Estimates, from a fitted model

Columns: ML-estimated band gap [eV]; ML-estimated Debye temperature [kelvin]; ML-estimated static permittivity
Ba2As1.7Sb0.3S5 2.1 220 14
Sr1.7Ba0.3TaN3 2.4 310 18
Ga0.0368Fe0.8832O 1.1 470 22
AlAsOZn 2.0 360 13
In32Ir6Se21 0.9 190 22
cubic Cu1.94Sr0.06S (#224) 2.2 250 13
MnNd4OS6 2.2 270 21
SrMn(PO4)2 2.1 470 9
Na0.97Li0.03P4Rb11O16 6.0 270 7.2
As2Nb3Te5 0.41 320 25
Al0.95Ga0.05As0.51Sb0.49 1.6 330 11
BaPrS4Tm 2.7 270 15
EuZrS2.7Se0.3 1.2 280 29
K2Zn0.7Cd0.3Se2 2.9 190 8.0
BaGa2Hg4Te8 1.0 140 18
Lu2Hg2Se3I4O5 2.6 150 11
KN3Zr2 2.3 460 31
ZnGa1.6B0.4Se4 2.6 270 10
Rb0.4Cu0.6AlS2 3.0 300 8
Lu0.56Tb0.44VO4 3.6 410 11
CsSnCl2.8Br0.2 2.6 160 27
Na0.05Sn0.95S2 2.1 230 14
Al0.12Ga0.88As 1.6 340 13
Na0.95Rb0.05I 5.7 160 6.9